Cs2Cd3S4 (Ibam) by ML-hybrid DFT (HSE06) -> estimated E_gap 3.2 eV
In0.3125Ga0.6875As0.75Sb0.25–Zn0.125Cd0.875Se heterointerface, coherently strained to (110)-oriented InP by ML-HSE06+SOC (remark: this method failed a lab check) -> valence band offset Ev(first layer) − Ev(second layer) 1.0 eV
Ca3WInAs5 (P1, #1) by ML-DFT-PBEsol -> electrical resistivity at 300 K 108 μΩ cm
amorphous HfYSe (atomic ratio Hf:Y:Se = 28:26:46) by ML-r2SCAN with HSE06's shift (remark: a learned potential made the glass; this method failed a lab check) -> estimated Tauc-plot optical bandgap 2.6 eV
AuPb2 on top of ZnO(0001) by ML-r2SCAN with HSE06 band edges (remark: this method failed a lab check) -> electron injection barrier -0.4 eV
Cu(100) contact to ML Bi2Se3 by ML-r2SCAN+rVV10 -> Wad (unrelaxed) 1.5 J/m²
P63/mmc MoS2(0001) on Fm-3m BaSe(100) by ML-r2SCAN+rVV10 with HSE06 band edges -> valence band offset Ev(film) − Ev(substrate) -0.5 eV
Tl(0001)/NaTaO3(010) (orthorhombic perovskite structure) stack by ML-r2SCAN+rVV10 (remark: this method failed a lab check) -> work of interfacial separation per unit area 0.4 J/m²
LaPu2N4 (Cmc2_1, #36) by ML-G0W0 with spin-orbit coupling -> estimated E_gap 0.5 eV
Y3Hg4Ga7 (C2/m, #12), (100)-oriented surface by ML-r2SCAN+rVV10 -> workfunction 4.1 eV
Mn3Si (P6_3/mmc, #194), Mn_Si + Si_Mn antisite pair, charge: 0 by ML-DFT (r2SCAN) -> formation energy of a pair of neighbouring anti-site defects 1.3 eV
P42/mnm IrO2(100) on P-1 HfSnO4(101) [baddeleyite (-101)] by ML-r2SCAN+rVV10 with HSE06 band edges (remark: this method failed a lab check) -> electron injection barrier 1.9 eV